Values estimated by a neural network

At the ML-r²SCAN level, Ba12Hf6Pb5TiO36 (space group C2/m) shows a static dielectric constant ε_0 of 39.9.

According to ML-r2SCAN+rVV10, the P6₃/mmc Zr(101̄0)/I4/mmm Rb₂HgO₂(001) interface (remark: this method failed a lab check) has an ideal work of separation of 2.82 J/m^2.

According to ML-r2SCAN+rVV10, PrRhS (space group F4̄3m) (remark: 4f levels left out) has an estimated energy gap of 0.29 eV.

At the ML-r2SCAN+rVV10 with HSE06 band edges level, P6₃/mmc WS₂(0001) on top of I4₁/a BaWO₄(101) shows a valence band offset of the film with respect to the substrate of 1.33 eV.

According to ML-r²SCAN, Sc₄AgS₃(100) (space group Cmmm) has an electron work function of 3.23 eV.

At the ML-HSE06 level, Ba₂AgO₂F (space group R3̄m) shows an estimated energy gap of 3.98 eV.

At the ML-r2SCAN with HSE06's shift level, amorphous Sb38As17Te31S14 (remark: a learned potential made the glass; this method failed a lab check) shows an estimated Tauc gap of 0.66 eV.

According to ML-r2SCAN+rVV10, F-43m ZnTe(100) on Fm-3m ScB12(100) (remark: this method failed a lab check) has an ideal work of separation of 1.36 J/m^2.

At the ML-r²SCAN level, Zr3Zn2Sn (space group Cmmm) shows an estimated energy gap of 0.00 eV.

At the ML-r²SCAN level, SrSi on GaN(000-1) shows an interfacial energy σ of 0.86 J/m^2.

At the ML-r2SCAN+rVV10 level, amorphous Sn58Se36Si6 oxide (remark: a learned potential made the glass) shows an elastic modulus (E) of 74 GPa.

According to ML-r²SCAN, CaNiIn₄(112) (space group Cmcm) has an electron work function of 3.95 eV.

According to ML-r²SCAN, YTa₇Fe₄Si₂B₈ (space group P6/mmm) has a plasma energy ħω_p of 2.14 eV.

At the ML-r²SCAN level, largely disordered Be3Pt on amorphous Al2O3 (remark: a learned potential made the glass) shows an unrelaxed work of separation of 2.90 J/m^2.

At the ML-r²SCAN level, Mn₂Ta₃Ge₄ (space group P4₁2₁2) shows a shear elastic modulus of 89 GPa.

According to ML-r2SCAN with HSE06 band edges, a fluorine dopant on an oxygen site in BaAu₂O₄ (space group I4₁/a) (remark: further charges may be stable) has a trap level E_t − E_v (0/+1) of 1.80 eV.

At the ML-r²SCAN level, Ni₆FeO₇ (space group R3̄) shows an average electron effective mass of 3.3 m₀.

At the ML-r2SCAN+rVV10 level, Mn₂GeSe₄ (space group I4̄2m) shows a hole effective mass of 1.96 m₀.

At the ML-HSE06 + SOC level, the GaSb/In₀.₄₃₇₅Al₀.₅₆₂₅As₀.₁₈₇₅Sb₀.₈₁₂₅ heterojunction on GaSb(001) (remark: this method failed a lab check) shows a valence band offset of the first layer with respect to the second layer of 0.25 eV.

At the ML-r²SCAN level, Si₄Ge₅B₆As₅Ru₂₀ (space group P4mm) shows a shear elastic modulus of 113 GPa.

According to ML-r²SCAN, SrCaGa₃ (space group Cmcm) has a B_0 of 43.6 GPa.

According to ML-HSE06 + SOC, the InAs/Ga₀.₇₅In₀.₂₅As heterojunction on GaAs(001) (remark: this method failed a lab check) has a conduction band offset of the second layer with respect to the first layer of 0.37 eV.

At the ML-r²SCAN level, La₄O₄PtS₂ (space group Amm2) (remark: without LO-TO splitting) shows a top zone-centre optical mode of 489 1/cm.

According to ML-r2SCAN+rVV10, a-IGO (Ga:In = 53:47) (remark: a learned potential made the glass) has a gravimetric density of 6.08 g/cm3.